Surrogate-model predictions

Compound; Functional; Remark; Result
perovskite SrBiO3 (011) on loellingite FeAs2 (001); ML-estimated r²SCAN+rVV10; -; work of separation per unit area 1.59 J m-2
hexagonal Ti (10-11) on tetragonal Ba2Nb5O9 (001); ML-estimated r²SCAN+rVV10; -; work of separation per unit area 2.99 J m-2
cubic Si (100) on P-AuBr (001); ML-estimated r²SCAN+rVV10; -; work of separation per unit area 0.46 J m-2
hexagonal Mg (10-10) on orthorhombic LaAsTe (001); ML-estimated r²SCAN+rVV10; this method failed a lab check: work of separation; work of separation per unit area 0.92 J m-2
CsCl-type PrHg (111) on rhombohedral Ti8C5 (0001); ML-estimated r²SCAN+rVV10; -; work of separation per unit area 2.66 J m-2
P63/mmc NiAs(10-10) on I4/mcm Nb5Si3(110); ML-estimated r²SCAN+rVV10; -; work of separation per unit area 3.16 J m-2
orthorhombic BaPd (010) on hexagonal NbB2 (10-11); ML-estimated r²SCAN+rVV10; -; work of separation per unit area 1.44 J m-2
interface between V (110) and anti-CdI2-type Nb2C (0001); ML-estimated r²SCAN+rVV10; this method has passed no lab check, and failed one on pairs that react; interface separation energy 5.2 J m-2
cubic HfC (100) on hexagonal Ru (10-10); ML-estimated r²SCAN+rVV10; -; work of separation per unit area 3.42 J m-2
Im-3m Na(100) on P63mc CdBr2(0001) [4H polytype]; ML-estimated r²SCAN+rVV10; this method failed a lab check: work of separation; work of separation per unit area 0.37 J m-2
hexagonal NiSb (10-11) on orthorhombic ScGe (001); ML-estimated r²SCAN+rVV10; -; work of separation per unit area 2.5 J m-2
cubic BP (111)B on hexagonal MoSe2 (0001); ML-estimated r²SCAN+rVV10; -; work of separation per unit area 0.45 J m-2
Pm-3m TbHg(100) on P-6m2 ZrTe(10-11); ML-estimated r²SCAN+rVV10; -; work of separation per unit area 2.46 J m-2
P6322 BaAl2O4(0001) on P63mc AlN(10-10); ML-estimated r²SCAN+rVV10; -; work of separation per unit area 2.85 J m-2
Fm-3m ErAs(100) on R-3 Pd20Te7(01-12); ML-estimated r²SCAN+rVV10; -; work of separation per unit area 1.72 J m-2
Ni(001) on NiSi(011) (MnP structure); ML-estimated r²SCAN+rVV10; this method has passed no lab check, and failed one on pairs that react; interface separation energy 4.07 J m-2
interface between Re (0001) and TiO2 (101) (anatase type); ML-estimated r²SCAN+rVV10; this method failed a lab check: a work of adhesion's change between two substrates; interface separation energy 1.29 J m-2
TiSi2 (010) [Cmcm] on hexagonal TiB2 (10-12); ML-estimated r²SCAN+rVV10; -; work of separation per unit area 3.57 J m-2
P4/nmm ZrS(001) on R-3m RbSmO2(0001); ML-estimated r²SCAN+rVV10; this method failed a lab check: work of separation; work of separation per unit area 0.21 J m-2
tetragonal FeF2 (001) on tetragonal MnF2 (100); ML-estimated r²SCAN+rVV10; -; work of separation per unit area 0.87 J m-2
hexagonal AuSn (10-10) on orthorhombic InGaN2 (110) [wurtzite (10-10)]; ML-estimated r²SCAN+rVV10; this method failed a lab check: work of separation; work of separation per unit area 1.57 J m-2
fcc Pt (100) on β-Mo2N (101); ML-estimated r²SCAN+rVV10; -; work of separation per unit area 5.53 J m-2
β-W (100) on fluorite ThO2 (111); ML-estimated r²SCAN+rVV10; this method failed a lab check: work of separation; work of separation per unit area 2.03 J m-2
M'-GdTaO4 (001) on CsCl-type TlCl (100); ML-estimated r²SCAN+rVV10; -; work of separation per unit area 0.35 J m-2
P6/mmm LaZn5(0001) on P4/nmm PaAs2(001); ML-estimated r²SCAN+rVV10; -; work of separation per unit area 1.6 J m-2
hexagonal InN (10-10) on hexagonal GaN (11-20); ML-estimated r²SCAN+rVV10; -; work of separation per unit area 1.98 J m-2
orthorhombic LaScO3 (001) on perovskite KMgH3 (110); ML-estimated r²SCAN+rVV10; -; work of separation per unit area 1.93 J m-2
B2 VTc (110) on trigonal CuScS2 (11-20); ML-estimated r²SCAN+rVV10; this method failed a lab check: work of separation; work of separation per unit area 2.43 J m-2
hexagonal WC (10-10) on triclinic HfZrO4 (110) [baddeleyite (110)]; ML-estimated r²SCAN+rVV10; this method failed a lab check: work of separation; work of separation per unit area 1.47 J m-2
I4/mcm W5Si3(100) on P4/nmm BaHI(001); ML-estimated r²SCAN+rVV10; this method failed a lab check: work of separation; work of separation per unit area 0.64 J m-2
tetragonal MgF2 (101) on rhombohedral AgScO2 (0001); ML-estimated r²SCAN+rVV10; -; work of separation per unit area 0.37 J m-2
hexagonal Tb (0001) on cubic Ba3SnO (110); ML-estimated r²SCAN+rVV10; -; work of separation per unit area 1.02 J m-2